Zr2In2Si3Te (space group Amm2) by ML-r2SCAN+rVV10 -> predicted bandgap 0.0 eV
GaAs0.6875P0.3125/GaAs0.4375P0.5625 on a (001) GaAs substrate by ML-HSE06+SOC (remark: this method failed a lab check) -> band offset CBM(GaAs0.4375P0.5625) − CBM(GaAs0.6875P0.3125) 0.1 eV
LiScO2(01-12) (space group R-3m) by ML-RPBE -> ΔE_CO* (RPBE) -0.2 eV
Mo3Se2 (space group R32) by ML-DFT (r2SCAN) -> electron-phonon resistivity at 300 K 94 uOhm cm
Rb3Ta3TiAl6Ag27 (space group I41/amd), (001) surface by ML-DFT (r2SCAN) -> surface energy per unit area 0.2 J/m2
amorphous Al34Mg32Si22Sc12 oxide by ML-DFT (r2SCAN) (remark: a learned potential made the glass) -> ΔE_form -3.1 eV atom⁻¹
Hg8Pt9Se3S2 (space group I4/mmm) by ML-hybrid DFT (HSE06) -> predicted bandgap 0.0 eV
Na4Ce3Sm3YAlS14 (space group Imm2), Na-on-Ce antisite defect, in the growth that favours it most by ML-r2SCAN with HSE06 band edges (remark: further charges may be stable) -> defect formation energy with EF halfway between the VBM and CBM 0.5 eV
KNaLaF5 (space group C2/c) by ML-DFT (r2SCAN) -> effective hole mass 13 mₑ
Rh(100)/monolayer InSe by ML-r2SCAN+rVV10 -> unrelaxed work of adhesion 1.9 J/m2
Sr2Ti3V4O18 (space group P21/c), neutral vacancy on the O sublattice, O-rich by ML-r2SCAN+U -> E_f 3.8 eV
cubic BP(100)/cubic ZrO2(111) stack by ML-r2SCAN+rVV10 with HSE06 band edges -> band offset VBM(BP) − VBM(ZrO2) 3.4 eV
pyrochlore Lu2Pt2O7 by ML-DFT (r2SCAN) -> effective mass of electrons 1.1 mₑ
Ba2Zn2O2TeSe (space group P3m1), at 300 K by ML-DFT (r2SCAN) -> kL (no isotope scattering) 3.1 W/(m·K)
Sr2GeSnP4 (space group I-4), Sn-on-Sr antisite defect by ML-r2SCAN with HSE06 band edges (remark: further charges may be stable) -> (+/0) donor level above the valence band 0.3 eV
Cu3Se8 (space group R-3), (10-11) surface by ML-RPBE -> adsorption energy of atomic hydrogen at the GGA-RPBE level 0.1 eV